Q: What does an ML model of the study of adsorption in HSE06+D4 (starting from r²SCAN's structures) give for BaHoMg17 (10-11) (space group R3m)?
A: The energy of adsorption of OH from the D4-corrected HSE06 hybrid functional is -2.07 eV.

Q: What does ML-hybrid DFT (HSE06) give for Ca3AlO5 (space group Pnma)?
A: The E_f is -2.83 eV per atom.

Task: estimate the ML-hybrid DFT (HSE06) result for CsAgTl2Cl4 (space group P21/c).
Answer: estimated E_gap 3.85 eV

Q: What does ML-DFT (r2SCAN) give for Sc10Ti24Mn12Ge5 (space group P63mc)?
A: The room-temperature resistivity is 225 uOhm cm.

Q: What does ML-r²SCAN+rVV10 give for amorphous Ga35Hf46S19 (remark: a learned potential made the glass)?
A: The formation energy is -0.67 eV per atom.

Task: estimate the ML-DFT (r2SCAN) result for non-crystalline zirconium lanthanum hafnium oxynitride (La/(Zr+La+Hf) = 0.26, Hf/(Zr+La+Hf) = 0.2, N/(N+O) = 0.48) (remark: a learned potential made the glass).
Answer: DC dielectric constant 27.3

Q: What does ML-r²SCAN+D3 give for amorphous Si35Te65 (remark: a learned potential made the glass)?
A: The formation energy is 0.01 eV per atom.

Task: estimate the ML-hybrid DFT (HSE06) result for the Y_{S} defect in NaY3SiS7 (space group P63) (remark: further charges may be stable).
Answer: acceptor ionization energy (0/1−) 2.71 eV

Q: What does ML-r²SCAN+rVV10 give for Pt2InAs (11-20) (space group P-6m2)?
A: The specific surface energy is 1.24 J/m².

Task: estimate the ML-hybrid DFT (HSE06) result for BaReF6 (space group R-3m).
Answer: estimated E_gap 4.15 eV

Q: What does ML-r²SCAN+rVV10 with HSE06 band edges give for rhombohedral YOF(0001) on a monoclinic LuNbO4(22-1) substrate, lattice match 2?
A: The valence band offset ΔEv (positive if lower in LuNbO4) is 0.03 eV.

Q: What does ML-DFT (r2SCAN) give for a-SiO2/(Al,In)Ox/a-HfO2 (interlayer with Al:In = 50:50 and 10.9×10¹⁴ cations cm⁻²) (remark: a learned potential made the glass; this method failed a lab check; the HfO2 is largely crystalline)?
A: The Vth change is -0.015 V.

Q: What does ML-DFT (r2SCAN) give for the neutral V_{Mn} defect in Ti6MnTe2 (space group P-62m) (Mn-rich)?
A: The defect formation energy is 1.49 eV.

Q: What does ML-DFT (r2SCAN) give for PtGa (10-10) (space group P63/mmc)?
A: The ΔE_OOH* (r2SCAN) is 3.39 eV.

Q: What does ML-HSE06+SOC give for the In0.5Al0.5As0.375P0.625–Ge heterointerface (substrate: GaAs(001)) (remark: this method failed a lab check)?
A: The valence band offset ΔEv (positive if lower in Ge) is -1.04 eV.

Q: What does ML-DFT (r2SCAN) give for Ni9Te2S4 (10-10) (space group P321)?
A: The E_vac − EF is 4.78 eV.